Sr2La2Pb4Se2O15 [No. 62], point defect O_i | ML-r2SCAN with HSE06 band edges (remark: further charges may be stable) | ε(0/+) − Ev: 0.72 eV